Estimated by a model fitted to DFT

## 4H-SiC, K_i interstitial beside a Si vacancy
surrogate HSE06 results
binding energy (attraction positive) for v_Si(-2) + K_i(+1) → v_Si–K_i(-1): 2.79 eV

## α-Al2O3 (R-3c), complex of an interstitial K atom and the C_i defect at nearest-neighbour separation
ML-predicted HSE06 results
remark: shallow levels aren't counted
transition level for +5/+3 relative to the VBM: 1.72 eV

## polar orthorhombic HfO2, In at a Hf site beside Ca at a Hf site
ML-estimated HSE06 results
remark: shallow levels aren't counted
transition level for +1/0 relative to the VBM: 0.58 eV

## wurtzite GaN (P63mc), empty Ga lattice site immediately neighbouring a single Te atom replacing N
ML-estimated HSE06 results
equilibrium binding energy at the conduction band's bottom: 3.74 eV

## anatase TiO2, complex of Al substituting for Ti and a Be_Ti substitution
ML-estimated HSE06 results
remark: shallow levels aren't counted
transition level above valence band (0/-1): 0.98 eV